Estimated by a model fitted to DFT

formula & space group & system & functional & remark & result \\
\hline
β-Ga$_2$O$_3$ & C2/m, monoclinic & complex of substitutional nickel on the gallium site and the cobalt interstitial (Ni$_{Ga}$–Co$_{i}$) & ML-estimated HSE06 & - & binding energy E$_b$ for Ni$_{Ga}^{1-}$ + Co$_{i}^{2+}$ -> (Ni$_{Ga}$–Co$_{i}$)$^{1+}$ (isolated defects minus complex) 1.2 eV \\
wurtzite ZnO & - & complex of substitutional lanthanum on the zinc site and substitutional molybdenum on the zinc site (LaZn–MoZn) & ML-predicted HSE06 & - & binding energy E$_b$ for La$_{Zn}^{1+}$ + Mo$_{Zn}^{1+}$ + e⁻ -> (La$_{Zn}$–Mo$_{Zn}$)$^{1+}$ (isolated defects minus complex) -0.06 eV \\
α-Al$_2$O$_3$ & - & complex of substitutional magnesium on the aluminum site and substitutional phosphorus on the aluminum site (MgAl–PAl) & ML-predicted HSE06 & shallow levels aren't counted & ε(1-/3-) − E$_v$ 6.48 eV \\
LiTaO$_3$ & R3c, rhombohedral & selenium diffusing interstitially, rhombohedral, q=0 & ML-predicted r²SCAN & - & migration barrier 0.95 eV \\
2H-MoS$_2$ & P6$_3$/mmc, hexagonal & complex of substitutional silicon on the molybdenum site and the manganese interstitial (Si$_{Mo}$–Mn$_{i}$) & estimated HSE06 & - & binding energy E$_b$ for Si$_{Mo}^{1-}$ + Mn$_{i}^{2+}$ -> (Si$_{Mo}$–Mn$_{i}$)$^{1+}$ (isolated defects minus complex) 1.77 eV \\
sinoite (Si$_2$N$_2$O) & - & complex of substitutional barium on the silicon site and the fluorine interstitial (Ba$_{Si}$–F$_{i}$) & ML-predicted HSE06 & - & binding energy E$_b$ for Ba$_{Si}^{1+}$ + F$_{i}^{0}$ -> (Ba$_{Si}$–F$_{i}$)$^{1+}$ (isolated defects minus complex) 1.97 eV \\
CdTe & F$\bar{4}$3m, cubic & antimony diffusing interstitially, zinc-blende, q=+1 & ML-estimated r²SCAN & - & migration barrier 0.55 eV \\
baddeleyite-type HfO$_2$ & - & complex of substitutional iron on the hafnium site and substitutional indium on the hafnium site (FeHf–InHf) & estimated HSE06 & shallow levels aren't counted & ε(1-/2-) − E$_v$ 1.43 eV \\
4H-SiC & P63mc & S on C's site next to interstitial Li & surrogate HSE06 & - & binding energy E$_b$ for Fermi level in the middle of the gap (isolated defects minus complex) -0.82 eV \\
cubic BAs & F-43m & La on B's site next to interstitial Na & ML-predicted HSE06 & - & binding energy E$_b$ for La$_{B}^{0}$ + Na$_{i}^{1+}$ -> (La$_{B}$–Na$_{i}$)$^{1+}$ (isolated defects minus complex) 0.39 eV \\
hexagonal GaN & - & complex of substitutional manganese on the gallium site and substitutional sodium on the gallium site (MnGa–NaGa) & ML-estimated HSE06 & - & binding energy E$_b$ for neutral defects (isolated defects minus complex) 1.83 eV \\
InGaZnO4 & P2/m & Se on O's site next to interstitial Be, an ordered alloy & ML-HSE06 & - & binding energy E$_b$ for neutral defects (isolated defects minus complex) 0.13 eV \\